Surrogate-model predictions

| formula | theory | remark | interfacial work of separation [J/m2] |
|---|---|---|---|
| cubic PrPt₂(111)/cubic TaIr₃(111) stack | ML-estimated r2SCAN+rVV10 | - | 4.11 |
| orthorhombic ZrGe₂(010)/cubic GaAs(110) stack | ML-estimated r2SCAN+rVV10 | this method failed a lab check: work of separation | 1.68 |
| cubic Au(110)/cubic KH(110) stack | ML-estimated r2SCAN+rVV10 | this method failed a lab check: work of separation | 1.36 |
| cubic Cr(100)/tetragonal CuGaS₂(110) stack | ML-estimated r2SCAN+rVV10 | this method failed a lab check: work of separation | 1.95 |
| P-62m Pd2Si(0001) on P-3m1 PtTe2(0001) | ML-estimated r2SCAN+rVV10 | - | 1.3 |
| TaN(112̄0) (P6̄m2)/orthorhombic ZrPtGe(101) stack | ML-estimated r2SCAN+rVV10 | - | 3.13 |
| tetragonal CuInSe₂(101)/tetragonal ThOS(001) stack | ML-estimated r2SCAN+rVV10 | - | 0.32 |
| hexagonal Ti₂AlC(0001)/cubic YIr₂(110) stack | ML-estimated r2SCAN+rVV10 | - | 4.87 |
| Pm-3m MgAu(100) on Fm-3m Cs2SnCl6(100) | ML-estimated r2SCAN+rVV10 | this method failed a lab check: work of separation | 0.31 |
| orthorhombic Bi₂TeO₆(110)/cubic BaO(100) stack | ML-estimated r2SCAN+rVV10 | - | 1.04 |
| Pnma Co2Si(100) on P-43m Cu3NbS4(110) | ML-estimated r2SCAN+rVV10 | this method failed a lab check: work of separation | 1.71 |
| Pm-3m TiRu(100) on I222 Ag2BaSnS4(001) | ML-estimated r2SCAN+rVV10 | this method failed a lab check: work of separation | 2.85 |